Within ML-DFT-r2SCAN, AgPmTe2 in P3m1, No. 156 (temperature: 300) is found to have a mean lattice thermal conductivity with one isotope of each element at 300 K by the Boltzmann equation in r2SCAN of 1.01 W/(m K).
Within ML-DFT-r2SCAN, HfZr4TiN8 in P-42m, No. 111 (at a temperature of 300 K) is found to have an isotopically pure lattice thermal conductivity of 7.1 W/(m K).
Within ML-r2SCAN+rVV10, SrBe2As2 in I4/mmm (temperature: 300) is found to have a mean lattice thermal conductivity with one isotope of each element at 300 K by the Boltzmann equation in r2SCAN of 7.1 W/(m K).
Within ML-DFT-r2SCAN, BaCrO3 in Pnma is found to have a mean lattice thermal conductivity with one isotope of each element at 300 K by the Boltzmann equation in r2SCAN of 4.5 W/(m K).
Within ML-r2SCAN+rVV10, CsAlSb2P2 in C2221, No. 20 (temperature: 300) is found to have a mean lattice thermal conductivity with one isotope of each element at 300 K by the Boltzmann equation in r2SCAN of 1.50 W/(m K).
Within ML-r2SCAN+rVV10, Cd2Sn2Sb3P in C2, No. 5 (at a temperature of 300 K) is found to have an isotopically pure lattice thermal conductivity of 4.5 W/(m K).
Cu3PC2S2 in Pmn21, No. 31 was studied in ML-DFT-r2SCAN, where its mean lattice thermal conductivity with one isotope of each element at 300 K by the Boltzmann equation in r2SCAN equals 3.6 W/(m K).
Within ML-DFT-r2SCAN, Sc2VO4(PO4) in I-4m2, No. 119 (at a temperature of 300 K) is found to have an isotopically pure lattice thermal conductivity of 5.4 W/(m K).
Within ML-DFT-r2SCAN, ScAsO4 in I41/amd is found to have a mean lattice thermal conductivity with one isotope of each element at 300 K by the Boltzmann equation in r2SCAN of 9.6 W/(m K).
YBSe3 in Pna21, No. 33 (at a temperature of 300 K) was studied in ML-DFT-r2SCAN, where its isotopically pure lattice thermal conductivity equals 1.29 W/(m K).
Sr3Ti2TcO9 in P-3m1 (at 300 K) was studied in ML-r2SCAN+U, where its isotopically pure lattice thermal conductivity equals 6.3 W/(m K).
Within ML-DFT-r2SCAN, CsSnBi in P-4m2 (temperature: 300) is found to have a mean lattice thermal conductivity with one isotope of each element at 300 K by the Boltzmann equation in r2SCAN of 0.240 W/(m K).
Y4HfGe2O12 in Pmmn, No. 59 was studied in ML-DFT-r2SCAN, where its mean lattice thermal conductivity with one isotope of each element at 300 K by the Boltzmann equation in r2SCAN equals 9.1 W/(m K).
AcTaO4 in C2/c, No. 15 (at a temperature of 300 K) was studied in ML-DFT-r2SCAN, where its isotopically pure lattice thermal conductivity equals 3.4 W/(m K).
KGaSi2O6 in C2/c, No. 15 (at a temperature of 300 K) was studied in ML-DFT-r2SCAN, where its isotopically pure lattice thermal conductivity equals 6.8 W/(m K).
Si3Sb4 in Fd-3m, No. 227 (at a temperature of 300 K) was studied in ML-DFT-r2SCAN, where its isotopically pure lattice thermal conductivity equals 14.3 W/(m K).